A fitted model's guesses (not first-principles results).

cubic HgRh2Se4 in No. 227, gallium-on-selenium substitution
functional: ML-r2SCAN with HSE06 band edges
remark: further charges may be stable
(+1/0) donor level above the valence band: 0.62 eV

V(110) on a Ta2O5(110) substrate
functional: ML-r2SCAN+rVV10 with HSE06 band edges
barrier height Φ_Bn: 0.59 eV

tetragonal InSb4O6 in No. 123
functional: ML-r2SCAN
heat of formation: -1.16 eV/atom

GaAs/Zn0.375Hg0.625S heterojunction on a (001) AlAs0.25Sb0.75 substrate
functional: ML-HSE06 + spin-orbit coupling
remark: this method failed a lab check
barrier height for electrons going from the first layer to the second layer: -0.41 eV

Cu in Fm-3m, dilute Co solute
functional: ML-r2SCAN
ΔH_sol (elemental solute reference): 0.53 eV

Ag(111) on a TeO2(100) substrate
functional: ML-r2SCAN+rVV10
remark: this method failed a lab check
ideal work of separation: 0.41 J/m²

CdSe/Ga0.875In0.125Sb heterojunction on a (110) GaSb substrate
functional: ML-HSE06 + spin-orbit coupling
remark: this method failed a lab check
barrier height for electrons going from the first layer to the second layer: 0.60 eV

tetragonal AgCuHgSiS4 in No. 82
functional: ML-r2SCAN+rVV10
average linear thermal expansivity at T = 300 K: 8.0 ppm/K

monoclinic HfSn38Ir3Os33 in No. 5
functional: ML-r2SCAN, quasi-harmonic to first order
average linear CTE at 300 K (r2SCAN): 6.4 ppm/K

Hf0.6Sn0.4O1.71N0.19 gate dielectric on 4H-SiC
functional: ML-r2SCAN with hybrid band edges
remark: a learned potential made the glass; this method failed a lab check
electron tunneling barrier: -0.55 eV

NaLaSe2 in R-3m
functional: ML-r2SCAN+rVV10
remark: without LO-TO splitting
highest Γ-point phonon frequency: 185 cm⁻¹

orthorhombic ScTi4O5 in No. 71
functional: ML-r2SCAN
heat of formation: -2.80 eV/atom

cubic Mg16CdHg7 in No. 216
functional: ML-r2SCAN
ħω_p: 4.32 eV

triclinic Sr2CaMn6O9 in No. 2
functional: ML-r2SCAN+U and HSE06
static dielectric constant ε_0: 16.5

cubic MoO3 in No. 197
functional: ML-r2SCAN+U and HSE06
static dielectric constant ε_0: 23.1

rhombohedral Ge5Se6 in No. 167
functional: ML-r2SCAN+rVV10
incompressibility: 37.3 GPa